{"formula": "Tc3Be gate electrode on a-HfO2", "xc": "ML-r2SCAN", "remark": "a learned potential made the glass; this method failed a lab check", "effective gate work function φm,eff [eV]": 4.05}
{"formula": "crystalline TaN gate electrode on a-HfSiO4, with 2 interfacial O atoms per nm²", "xc": "ML-r2SCAN", "remark": "a learned potential made the glass; this method failed a lab check", "effective gate work function φm,eff [eV]": 5.45}
{"formula": "MnSi3 gate electrode on a-ZrO2, with 2 interfacial O atoms per nm²", "xc": "ML-r2SCAN", "remark": "a learned potential made the glass; this method failed a lab check", "effective gate work function φm,eff [eV]": 3.93}
{"formula": "BaRe gate electrode on a-HfSiO4, with 7 interfacial O atoms per nm²", "xc": "ML-r2SCAN", "remark": "a learned potential made the glass; this method failed a lab check", "effective gate work function φm,eff [eV]": 3.56}